Task: estimate the ML-HSE06 with spin–orbit coupling result for In0.0625Al0.0625Ga0.875As/GaPSb (Sb content 31.25%) on Ge(110) (remark: this method failed a lab check).
Answer: VBO (In0.0625Al0.0625Ga0.875As − GaP0.6875Sb0.3125) -0.16 eV

Task: estimate the ML-r²SCAN+rVV10 with HSE06 band edges result for a cubic LuS(100)/monoclinic As2S3(010) stack (remark: this method failed a lab check).
Answer: n-type Schottky barrier height 1.12 eV

Task: estimate the ML-HSE06 with spin–orbit coupling result for In0.125Al0.625Ga0.25As0.5Sb0.5/ZnCdS (Zn content 50%) on In0.25Ga0.75As(001) (remark: this method failed a lab check).
Answer: CBO (Zn0.5Cd0.5S − In0.125Al0.625Ga0.25As0.5Sb0.5) -0.67 eV

Task: estimate the ML-r2SCAN result for Ba3AlN3 (space group P63/m, No. 176).
Answer: bulk modulus B_0 45.0 GPa